Neural-network predictions for real and hypothetical materials (not first-principles results)

Calculations on triclinic PaTa3PRu3O12 (space group P-1) with ML-r2SCAN+rVV10 yield a cohesive energy (E_coh) of 6.93 eV/atom. Calculations on tetragonal Ni5SiBi (space group I4/mmm) with ML-DFT (r2SCAN) yield a cohesive energy (E_coh) of 4.45 eV/atom. Calculations on trigonal La5Mn2Ga (space group P3m1) with ML-DFT (r2SCAN) yield a cohesive energy (E_coh) of 3.75 eV/atom. With ML-DFT (r2SCAN), we obtain for monoclinic Mg14DyAu (space group C2/m) a cohesive energy (E_coh) of 2.06 eV/atom. With ML-DFT (r2SCAN), we obtain for Be36Al24Cr3Ni14 (space group I4/mmm) a cohesive energy (E_coh) of 4.07 eV/atom. With ML-DFT (r2SCAN), we obtain for rhombohedral ZrV3B8 (space group R3m) a cohesive energy (E_coh) of 6.50 eV/atom. Calculations on monoclinic NaCaScO3 (space group C2/m) with ML-r2SCAN+rVV10 yield a cohesive energy (E_coh) of 5.86 eV/atom. Calculations on YSc2Al10In10 (space group P2) with ML-DFT (r2SCAN) yield a cohesive energy (E_coh) of 3.29 eV/atom.